compound	symmetry	theory	result
tetragonal MgSn₄S₅ (001)	I4/mmm, No. 139	ML-RPBE	RPBE adsorption energy of O 1.56 eV
triclinic Ti₃Ta₄W₂ (103)	P1̄, No. 2	an ML model of the study of adsorption in HSE06+D4 (starting from r²SCAN's structures)	energy of adsorption of oxygen from D4-corrected HSE06 -3.21 eV
hexagonal Zr₂GeF (101̄0)	P6₃/mmc, No. 194	ML-RPBE	RPBE adsorption energy of O -1.88 eV
orthorhombic Ti₄N₃ (100)	Imm2, No. 44	ML-DFT-r2SCAN	adsorption energy E_ads of H at the r2SCAN level -0.80 eV